Estimates, from a fitted model

# ML-estimated melting point T_m [K]; ML-estimated incompressibility [GPa]; ML-estimated Debye temperature [K]; ML-estimated formation enthalpy [eV/atom]; ML-estimated volume per atom [Å³]
SbCl2, 470 18 166 -0.79 28.8
ScV2, 1600 100 276 -0.02 17.24
NaSmCr2O6, 1800 160 549 -2.62 10.82
TmAgMg (space group No. 62), 1100 61 208 -0.27 22.9
KSrI3, 810 15 125 -1.85 42.9
Cu2SiS4, 1100 66 304 -0.52 18.41
Cl17Nb3Sr, 540 13 174 -1.57 27.5
BeB2, 2200 190 1422 -0.18 7.37
PCl5, 250 7.5 160 -0.75 28.0
WCoSi (space group Pnma), 2000 270 469 -0.39 12.38
Pr0.998Nd0.002, 1200 29 150 -0.06 34.7
Dy3S8B6 (space group Fmmm), 1600 61 355 -1.28 17.46
RbPd, 810 21 131 -0.02 32.7
Ti3P7, 1500 140 619 -0.81 14.67
Er26Ir8Sn9 (space group No. 127), 1700 80 207 -0.84 24.3
Fe23Ga6, 1500 140 386 -0.10 12.33